the (111) SnZr<sub>3</sub> surface (space group P4<sub>2</sub>/n, No. 86) was studied in ML-r²SCAN+rVV10, where its surface energy σ equals 1.9 J/m2.
Within ML-r²SCAN with HSE06 band edges, a ScNi contact to SiGe(100) (remark: this method failed a lab check) is found to have an n-type Schottky barrier of 0.3 eV.
Within an ML model of a dielectric-dependent hybrid + SOC, the junction between BaTiO<sub>3</sub> and PbTiO<sub>3</sub>, (001) orientation, at the in-plane lattice constant of Ba<sub>0.5</sub>Ca<sub>0.5</sub>TiO<sub>3</sub> (remark: this method failed a lab check) is found to have a CBO (PbTiO<sub>3</sub> relative to BaTiO<sub>3</sub>) of 0.1 eV.
Within ML-r2SCAN, the (0001) Al<sub>2</sub>Mg<sub>6</sub>Sr surface (space group R-3m, No. 166) is found to have a F adsorption energy (r2SCAN) of -2.5 eV.
Within ML-r²SCAN with HSE06 band edges, Au<sub>Zr</sub> in TiZr<sub>2</sub>N<sub>4</sub> (space group P2<sub>1</sub>/m, No. 11) (remark: further charges may be stable) is found to have a (-1/0) thermodynamic transition level above the valence band edge of 0.7 eV.
Within ML-r2SCAN, Ti3Pd on amorphous HfO2 with 4.5 O/nm² between them (remark: a learned potential made the glass) is found to have an unrelaxed interfacial separation energy per unit area of 3.9 J/m2.
Within ML-HSE06, AgCd2InSb4 (space group Pc) is found to have a predicted electronic band gap of 0.3 eV.
Al<sub>4</sub>Nb<sub>3</sub>TaSr<sub>4</sub>Ra<sub>4</sub>O<sub>24</sub> (space group P1, No. 1) was studied in ML-r2SCAN, where its incompressibility equals 159 GPa.
the junction between KNb<sub>0.75</sub>Sb<sub>0.25</sub>O<sub>3</sub> and KTaO<sub>3</sub>, (001) orientation, at the in-plane lattice constant of BaTiO<sub>3</sub> was studied in an ML model of a dielectric-dependent hybrid + SOC (remark: this method failed a lab check), where its VBO (KNb<sub>0.75</sub>Sb<sub>0.25</sub>O<sub>3</sub> relative to KTaO<sub>3</sub>) equals 0.0 eV.
Within ML-r²SCAN+rVV10, amorphous Ti<sub>0.54</sub>Si<sub>0.46</sub>ON<sub>0.67</sub> (remark: a learned potential made the glass) is found to have a mass per unit volume of 3.4 g/cm^3.
Within ML-HSE06 + SOC, the junction between Al<sub>0.4375</sub>Ga<sub>0.5625</sub>As<sub>0.75</sub>P<sub>0.25</sub> and AlGaAs (Al fraction 0.1875), (001) orientation, at the in-plane lattice constant of GaAs (remark: this method failed a lab check) is found to have a CBO (Al<sub>0.1875</sub>Ga<sub>0.8125</sub>As relative to Al<sub>0.4375</sub>Ga<sub>0.5625</sub>As<sub>0.75</sub>P<sub>0.25</sub>) of -0.1 eV.
Within ML-r²SCAN+rVV10, the (010) Rh<sub>5</sub>Pt<sub>4</sub>In<sub>3</sub> surface (space group P-1, No. 2) is found to have an electron work function of 4.8 eV.
the junction between SrZrO<sub>3</sub> and K<sub>0.5</sub>Ag<sub>0.5</sub>TaO<sub>3</sub>, (001) orientation, at the in-plane lattice constant of LaScO<sub>3</sub> was studied in an ML model of a dielectric-dependent hybrid + SOC (remark: this method failed a lab check), where its CBO (K<sub>0.5</sub>Ag<sub>0.5</sub>TaO<sub>3</sub> relative to SrZrO<sub>3</sub>) equals -1.7 eV.
Within ML-r2SCAN, ZnGeF6 (space group P-31c) is found to have a hole effective mass of 8 mₑ.
Within ML-r²SCAN+rVV10, SnHg<sub>2</sub>Se<sub>2</sub> (space group R-3m, No. 166) is found to have a predicted electronic band gap of 0.0 eV.
Within ML-r²SCAN with HSE06's shift, amorphous HfO<sub>2</sub>–Y<sub>2</sub>O<sub>3</sub>–Al<sub>2</sub>O<sub>3</sub> (63.9 mol% HfO<sub>2</sub>, 29.9 mol% Y<sub>2</sub>O<sub>3</sub>, 6.1 mol% Al<sub>2</sub>O<sub>3</sub>) (remark: a learned potential made the glass; this method failed a lab check) is found to have a predicted optical band gap E<sub>g</sub> from the Tauc plot of 5.5 eV.
the junction between InGaP (In fraction 0.6875) and InGaAs (In fraction 0.0625), (001) orientation, at the in-plane lattice constant of GaAs was studied in ML-HSE06 + SOC (remark: this method failed a lab check), where its VBO (In<sub>0.6875</sub>Ga<sub>0.3125</sub>P relative to In<sub>0.0625</sub>Ga<sub>0.9375</sub>As) equals -0.4 eV.
the (100) Pd<sub>2</sub>Ni<sub>3</sub>Si<sub>5</sub> surface (space group P2<sub>1</sub>/c, No. 14) was studied in an ML model of the study of adsorption in HSE06 (starting from r²SCAN's structures), where its E<sub>ads</sub> of CO (HSE06) equals -0.7 eV.
Zr6FeAl2 on InGaP2(110) was studied in ML-r2SCAN, where its interface energy per unit area equals -0.9 J/m2.
SnGeSe<sub>10</sub> (space group Cmcm, No. 63) was studied in ML-HSE06, where its predicted electronic band gap equals 0.4 eV.
Within ML-r2SCAN, K8PuS6 (space group R-3) is found to have an effective mass of electrons of 18 mₑ.
Within ML-r²SCAN+rVV10, the (10-1) surface of InSb3Se6 (space group P21/m) is found to have a surface energy σ of 0.2 J/m2.
CaZn<sub>2</sub>Si<sub>8</sub>SnN<sub>14</sub> (space group C2, No. 5) was studied in ML-r²SCANh (remark: without LO-TO splitting), where its maximum zone-center phonon frequency (no LO-TO splitting) equals 1067 cm-1.
Within ML-RPBE, the (110) beta1-Mg<sub>3</sub>Nd surface is found to have a hydrogen adsorption energy calculated with the RPBE functional of -0.6 eV.
Within ML-r2SCAN, the N_Fe–Fe_N double antisite in Fe<sub>3</sub>N (space group Pnma, No. 62) (charge: 0) is found to have a swap energy ΔE<sub>swap</sub> for two nearby atoms of 4.7 eV.
Within ML-r²SCAN+rVV10, La<sub>5</sub>V<sub>3</sub>Si<sub>2</sub>Ni<sub>9</sub>P<sub>11</sub> (space group R-3m, No. 166) is found to have an incompressibility of 131 GPa.
Within ML-r2SCAN, largely disordered Al<sub>3</sub>Pt on amorphous ZrO<sub>2</sub> (remark: a learned potential made the glass; this method failed a lab check) is found to have an effective work function (EWF) of 3.6 eV.
Within ML-r²SCAN+rVV10, amorphous GeO<sub>2</sub>–Al<sub>2</sub>O<sub>3</sub>–TiO<sub>2</sub> (82.2 mol% GeO<sub>2</sub>, 11.1 mol% Al<sub>2</sub>O<sub>3</sub>, 6.7 mol% TiO<sub>2</sub>) (remark: a learned potential made the glass) is found to have a mass per unit volume of 3.6 g/cm^3.
amorphous Zn53Sn36P11 oxide was studied in ML-r2SCAN (remark: a learned potential made the glass), where its static dielectric constant equals 13.
the junction between β-(In<sub>0.25</sub>Ga<sub>0.75</sub>)<sub>2</sub>O<sub>3</sub> and β-(Al<sub>0.375</sub>Ga<sub>0.625</sub>)<sub>2</sub>O<sub>3</sub>, (010) orientation, at the in-plane lattice constant of β-Al<sub>1.5</sub>In<sub>0.25</sub>Ga<sub>0.25</sub>O<sub>3</sub> was studied in an ML model of a dielectric-dependent hybrid + SOC (remark: this method failed a lab check), where its VBO (β-In<sub>0.5</sub>Ga<sub>1.5</sub>O<sub>3</sub> relative to β-Al<sub>0.75</sub>Ga<sub>1.25</sub>O<sub>3</sub>) equals 0.1 eV.
In<sub>2</sub>Cd<sub>2</sub>Sb<sub>2</sub>TeS (space group Pnnm, No. 58) was studied in ML-r2SCAN (remark: without LO-TO splitting), where its maximum zone-center phonon frequency (no LO-TO splitting) equals 278 cm-1.
Within ML-r²SCAN with HSE06 band edges, C on As's site in CsAsO3 (space group Cmce) (remark: further charges may be stable) is found to have a (-1/0) thermodynamic transition level above the valence band edge of 2.7 eV.